A fitted model's guesses

- BaPtZn₂ [R3m]: ML-r2SCAN meta-GGA interband part of Im ε(ω) at a photon energy of 1 eV 25.1
- HfRu4Al2Ge [P4/mmm]: ML-r2SCAN meta-GGA interband part of Im ε(ω) at a photon energy of 1 eV 10.3
- Mg₁₂In₉Co₈Cu₄Au₃ [P6̄2m]: ML-r2SCAN meta-GGA interband part of Im ε(ω) at a photon energy of 1 eV 44.3
- Ba₈AuTe₄Se₃ [R3̄m]: ML-r²SCAN+rVV10 interband part of Im ε(ω) at a photon energy of 1 eV 2.49
- Ba3SrMg8 [P3m1]: ML-r2SCAN meta-GGA interband part of Im ε(ω) at a photon energy of 1 eV 39.9
- Chevrel phase HoMo₆Se₈: ML-r2SCAN meta-GGA interband part of Im ε(ω) at a photon energy of 1 eV 2.38
- BaPdPtIn [P3̄m1]: ML-r2SCAN meta-GGA interband part of Im ε(ω) at a photon energy of 1 eV 21.1
- Cu₂IrO₄ [I4₁/acd]: ML-r2SCAN meta-GGA interband part of Im ε(ω) at a photon energy of 1 eV 9.4
- Cr14NbRu [Cmmm]: ML-r2SCAN meta-GGA interband part of Im ε(ω) at a photon energy of 1 eV 23.7
- MgAl [Fm-3m]: ML-r²SCAN+rVV10 interband part of Im ε(ω) at a photon energy of 1 eV 25.8
- Y2RuCu [Amm2]: ML-r2SCAN meta-GGA interband part of Im ε(ω) at a photon energy of 1 eV 37.6
- Nb₅Al₂Sb [I4/mcm]: ML-r2SCAN meta-GGA interband part of Im ε(ω) at a photon energy of 1 eV 40.3
- BaRhNiBi2 [P21/m]: ML-r²SCAN+rVV10 interband part of Im ε(ω) at a photon energy of 1 eV 29.6
- Sr₂Zr₃TaSe₈ [Cmcm]: ML-r²SCAN+rVV10 interband part of Im ε(ω) at a photon energy of 1 eV 4.40
- ZrPd3Si3 [Cmcm]: ML-r2SCAN meta-GGA interband part of Im ε(ω) at a photon energy of 1 eV 29.7
- InSbMn2 [Amm2]: ML-r2SCAN meta-GGA interband part of Im ε(ω) at a photon energy of 1 eV 33.1